Properties predicted by machine learning (not first-principles results):

| Formula | Symmetry | Case | Method | Remark | Result |
|---|---|---|---|---|---|
| Ca6Cd4Te5Se4S | Amm2, No. 38 | - | ML-r2SCAN+rVV10 | - | enthalpy of formation -1.52 eV per atom |
| a-Zr-Ga-H (41 at.% Ga and 11 at.% H, balance Zr, density 1.859 g/cm³) | - | - | ML-r2SCAN+rVV10 | a learned potential made the glass | energy of formation -0.42 eV per atom |
| Na4NpSe5 | I4/m, No. 87 | - | ML-GW (G₀W₀@r2SCAN) | - | estimated band gap 1.42 eV |
| Cu(S2)F3 | R-3, No. 148 | - | ML-r2SCAN+rVV10 | - | CBM effective mass 1.95 m₀ |
| C5H4NBr3 | C2/m | (001) surface | ML-r2SCAN | - | surface formation energy 0.05 J m⁻² |
| KInTe3Pb2 | P-4n2 | - | ML-r2SCAN+rVV10 | - | bulk modulus B0 26.1 GPa |
| Ca15ReOs2O18 | C2/m, No. 12 | (111)-oriented surface, from the bulk band edges | ML-r2SCAN | - | ionization potential 2.46 eV |
| MgTaO4 | P-1, No. 2 | - | ML-r2SCAN+rVV10 | - | enthalpy of formation -2.84 eV per atom |
| Fe2RuS5 | Pnnm, No. 58 | (100)-oriented surface | ML-r2SCAN | - | ionization potential 5.38 eV |
| Co3Ga | P4/mmm | (112) surface | ML-r2SCAN | - | WF 4.77 eV |
| film of YC2 on InGaP2(110) | - | - | ML-r2SCAN | - | interface energy -0.31 J m⁻² |
| SiO2/HfO2 (amorphous, oxide dipole layer with Mo/Se = 75/25) | - | - | ML-r2SCAN | a learned potential made the glass; this method failed a lab check; the HfO2 is largely crystalline | threshold voltage shift ΔVth -0.390 V |
| Mg6Be7Pd12Pt4 | Fm-3m | - | ML-r2SCAN, quasi-harmonic to first order | - | mean linear thermal expansion coefficient at 300 K from r2SCAN 11.9 10⁻⁶/K |
| CaPd on amorphous Al2O3 with 7 O/nm² between them | - | - | ML-r2SCAN | a learned potential made the glass | unrelaxed work of adhesion 2.67 J m⁻² |
| K2Ba2Ga3H12Ru3 | I-4m2, No. 119 | - | ML-r2SCAN | - | enthalpy of formation -0.33 eV per atom |
| Mg3Cu4Ga4 | Immm | - | ML-r2SCAN | - | estimated band gap 0.00 eV |
| SrCuGa3 | P6mm, No. 183 | (0001)-oriented surface | ML-r2SCAN | - | WF 3.18 eV |
| BaBe2BH9 | Pbcn | - | ML-r2SCAN | - | bulk modulus B0 28.0 GPa |
| a-Te-As-Se-Ga (30 at.% As, 25 at.% Se and 10 at.% Ga, balance Te) | - | - | ML-r2SCAN+D3 | a learned potential made the glass | estimated E_gap (excl. tail states) 1.18 eV |
| Cu alloyed with O (T = 550 K) | - | - | ML-r2SCAN | - | Gibbs energy of GB segregation -0.85 eV |
| β-Al1.25In0.25Ga0.5O3/β-Ga1.75In0.25O3 interface, coherently strained to (010)-oriented β-Al0.75Ga1.25O3 | - | - | an ML model of a dielectric-dependent hybrid + SOC | this method failed a lab check | VBO (β-Al1.25In0.25Ga0.5O3 − β-In0.25Ga1.75O3) -0.12 eV |
| Ti3As | P42/n, No. 86 | (110)-oriented surface | ML-r2SCAN | - | WF 3.39 eV |
| amorphous As13Si4S70Te13 | - | - | ML-r2SCAN+D3 | a learned potential made the glass | estimated E_gap (excl. tail states) 1.70 eV |
| Cr2Se2S | Pbcn, No. 60 | N_S center | ML-HSE06 | further charges may be stable | acceptor level (-1/0) above Ev 0.11 eV |
| amorphous Si96Co4 oxynitride with 81% N | - | - | ML-r2SCAN+rVV10 | a learned potential made the glass | Young's modulus of elasticity 227 GPa |
| WSSe monolayer (Se side down) in contact with Sn(100) | - | - | ML-r2SCAN+rVV10 with HSE06 band edges | this method failed a lab check | φBn 1.04 eV |
| Y4Ti2Nb2O15 | P21, No. 4 | - | ML-r2SCAN | - | ε(0) 38.3 |
| Y3O3(BO3) | Cmc21, No. 36 | calculated at 300 K | ML-r2SCAN | - | isotopically pure κph 4.3 W/m-K |
| CuZn8 | I4/mmm, No. 139 | (103)-oriented surface | ML-r2SCAN | - | WF 4.33 eV |
| CaY11Rh6Pt30 | P-3m1, No. 164 | - | ML-r2SCAN | - | plasma frequency 2.68 eV |
| SiO2/HfO2 (amorphous, oxide dipole layer with Bi/Sc = 50/50) | - | - | ML-r2SCAN | a learned potential made the glass; this method failed a lab check; the HfO2 is largely crystalline | threshold voltage shift ΔVth -0.457 V |
| La2Sc4O9 | C2/m | Sc and La on each other's sites, charge: 0 | ML-r2SCAN | - | formation energy of a close antisite pair 1.68 eV |